Properties predicted by machine learning for known or invented materials:

At the ML-DFT-r2SCAN level, amorphous SiO2/HfO2 with an oxide layer of 75% Gd and 25% Ti (remark: a learned potential made the glass; this method failed a lab check; the HfO2 is largely crystalline) shows a ΔVth of -0.322 V.
At the ML-DFT-r2SCAN level, a-SiO₂/a-HfO₂ (oxide layer: 75% P + 25% W) (remark: a learned potential made the glass; this method failed a lab check; the HfO2 is largely crystalline) shows a ΔVth of -0.462 V.
At the ML-DFT-r2SCAN level, amorphous SiO2/HfO2 with an oxide layer of 75% Mg and 25% Be (remark: a learned potential made the glass; this method failed a lab check; the HfO2 is largely crystalline) shows a ΔVth of -0.259 V.
At the ML-DFT-r2SCAN level, a-SiO₂/a-HfO₂ (oxide layer: 75% Ca + 25% Pr) (remark: a learned potential made the glass; this method failed a lab check; the HfO2 is largely crystalline) shows a ΔVth of -0.824 V.
At the ML-DFT-r2SCAN level, a-SiO₂/a-HfO₂ (oxide layer: 50% Eu + 50% Yb) (remark: a learned potential made the glass; this method failed a lab check; the HfO2 is largely crystalline) shows a ΔVth of -0.343 V.
At the ML-DFT-r2SCAN level, a-SiO₂/a-HfO₂ (oxide layer: 75% Y + 25% P) (remark: a learned potential made the glass; this method failed a lab check; the HfO2 is largely crystalline) shows a ΔVth of -0.345 V.
According to ML-DFT-r2SCAN, a-SiO₂/a-HfO₂ (oxide layer: 75% Zr + 25% Sc) (remark: a learned potential made the glass; this method failed a lab check; the HfO2 is largely crystalline) has a ΔVth of -0.087 V.
According to ML-DFT-r2SCAN, a-SiO₂/a-HfO₂ (oxide layer: 75% B + 25% Mg) (remark: a learned potential made the glass; this method failed a lab check; the HfO2 is largely crystalline) has a ΔVth of -0.269 V.
At the ML-DFT-r2SCAN level, amorphous SiO2/HfO2 with an oxide layer of 50% Nb and 50% Ti (remark: a learned potential made the glass; this method failed a lab check; the HfO2 is largely crystalline) shows a ΔVth of -0.164 V.
At the ML-DFT-r2SCAN level, a-SiO₂/a-HfO₂ (oxide layer: 50% Nd + 50% Sn) (remark: a learned potential made the glass; this method failed a lab check; the HfO2 is largely crystalline) shows a ΔVth of -0.314 V.
According to ML-DFT-r2SCAN, a-SiO₂/a-HfO₂ (oxide layer: 50% Al + 50% Y) (remark: a learned potential made the glass; this method failed a lab check; the HfO2 is largely crystalline) has a ΔVth of -0.171 V.
At the ML-DFT-r2SCAN level, a-SiO₂/a-HfO₂ (oxide layer: 50% Mo + 50% V) (remark: a learned potential made the glass; this method failed a lab check; the HfO2 is largely crystalline) shows a ΔVth of -0.246 V.
According to ML-DFT-r2SCAN, a-SiO₂/a-HfO₂ (oxide layer: 50% C + 50% In) (remark: a learned potential made the glass; this method failed a lab check; the HfO2 is largely crystalline) has a ΔVth of -0.242 V.
At the ML-DFT-r2SCAN level, amorphous SiO2/HfO2 with an oxide layer of 50% Sn and 50% La (remark: a learned potential made the glass; this method failed a lab check; the HfO2 is largely crystalline) shows a ΔVth of -0.365 V.
At the ML-DFT-r2SCAN level, amorphous SiO2/HfO2 with an oxide layer of 75% Mo and 25% P (remark: a learned potential made the glass; this method failed a lab check; the HfO2 is largely crystalline) shows a ΔVth of -0.292 V.
At the ML-DFT-r2SCAN level, a-SiO₂/a-HfO₂ (oxide layer: 75% Ti + 25% Yb) (remark: a learned potential made the glass; this method failed a lab check; the HfO2 is largely crystalline) shows a ΔVth of -0.066 V.